ML-r2SCAN meta-GGA predicts that Ag and Si on each other's sites in La2InSi4Ag9 [P63mc] (charge: 0) has an energy cost of swapping two nearby atoms of 0.3 eV.
ML-r2SCAN+rVV10 gives a single Mo ↔ Se site swap in MoNaSeS [P1̄, no. 2] (charge: 0) an energy cost of swapping two nearby atoms of 6.0 eV.
ML-r2SCAN meta-GGA predicts that a single Ni ↔ Ag site swap in Ag₂Ni₂Sc [I4/mmm, no. 139] (charge: 0) has an energy cost of swapping two nearby atoms of 0.3 eV.
ML-r2SCAN meta-GGA predicts that a single Ag ↔ Mg site swap in GaMg₂AgS₄ [Pmn2₁, no. 31] (charge: 0) has an energy cost of swapping two nearby atoms of 0.5 eV.
ML-r2SCAN meta-GGA predicts that a single Sc ↔ Sr site swap in Sr₃ScB₃O₉ [R3̄, no. 148] (charge: 0) has an energy cost of swapping two nearby atoms of 1.8 eV.
ML-r2SCAN meta-GGA gives Pd and B on each other's sites in ZnCo2B2Pd13 [P-1] (charge: 0) an energy cost of swapping two nearby atoms of 1.6 eV.
ML-r2SCAN meta-GGA gives a single Mn ↔ Y site swap in Mn₂Y₂C₃ [C2/m, no. 12] (charge: 0) an energy cost of swapping two nearby atoms of 3.7 eV.
ML-r2SCAN meta-GGA predicts that Ga and Pt on each other's sites in GaPt3 [Pm-3m] (charge: 0) has an energy cost of swapping two nearby atoms of 1.4 eV.
ML-r2SCAN meta-GGA gives Al and Sr on each other's sites in SrAl2O6 [P-31m] (charge: 0) an energy cost of swapping two nearby atoms of 6.0 eV.
ML-r2SCAN+rVV10 predicts that a single Ru ↔ Os site swap in OsRuTe₄ [P2₁2₁2, no. 18] (charge: 0) has an energy cost of swapping two nearby atoms of 0.1 eV.
ML-r2SCAN meta-GGA predicts that a single Co ↔ Zr site swap in CoZrP [Pnma, no. 62] (charge: 0) has an energy cost of swapping two nearby atoms of 4.4 eV.
ML-r2SCAN meta-GGA predicts that P and Sr on each other's sites in BaSrZnP2 [Cmc21] (charge: 0) has an energy cost of swapping two nearby atoms of 4.7 eV.
ML-r2SCAN meta-GGA gives a single Ni ↔ Ti site swap in NiTi [Pm3̄m, no. 221] (charge: 0) an energy cost of swapping two nearby atoms of 1.2 eV.
ML-r2SCAN meta-GGA gives Cu and Sn on each other's sites in Cu3Sn [Pmmn] (charge: 0) an energy cost of swapping two nearby atoms of 1.1 eV.
ML-r2SCAN meta-GGA gives a single Sc ↔ Mo site swap in MoSc₆O₁₂ [R3̄, no. 148] (charge: 0) an energy cost of swapping two nearby atoms of 1.1 eV.
ML-r2SCAN+U predicts that Ga and Cr on each other's sites in GaCrO3 [Pmmm] (charge: 0) has an energy cost of swapping two nearby atoms of 1.2 eV.
ML-r2SCAN meta-GGA gives a single Ba ↔ Sc site swap in Zr₃Sc₂BaO₁₀ [P2₁/m, no. 11] (charge: 0) an energy cost of swapping two nearby atoms of 3.0 eV.
ML-r2SCAN meta-GGA gives a single Sn ↔ Ru site swap in SnRuCo₂ [Fm3̄m, no. 225] (charge: 0) an energy cost of swapping two nearby atoms of 0.8 eV.
ML-r2SCAN meta-GGA gives a single Au ↔ Ca site swap in Au₂Ca [C2/m, no. 12] (charge: 0) an energy cost of swapping two nearby atoms of 2.0 eV.
ML-r2SCAN meta-GGA predicts that a single Ba ↔ Ag site swap in Ag₆BaSe₄ [I4/mmm, no. 139] (charge: 0) has an energy cost of swapping two nearby atoms of 1.7 eV.
ML-r2SCAN meta-GGA predicts that a single Ni ↔ Si site swap in NiSr₂Si₂O₇ [P1̄, no. 2] (charge: 0) has an energy cost of swapping two nearby atoms of 2.4 eV.
ML-r2SCAN meta-GGA gives a single P ↔ Y site swap in Y₄PSe₃ [I4/mmm, no. 139] (charge: 0) an energy cost of swapping two nearby atoms of 8.0 eV.
ML-r2SCAN meta-GGA predicts that a single Ga ↔ Ta site swap in Co₆Ga₃Ta₁₂Si₅C₆ [R3̄m, no. 166] (charge: 0) has an energy cost of swapping two nearby atoms of 2.6 eV.
ML-r2SCAN+rVV10 gives a single Mg ↔ In site swap in In₄BeMg₂P₄Se₃ [P1, no. 1] (charge: 0) an energy cost of swapping two nearby atoms of 0.5 eV.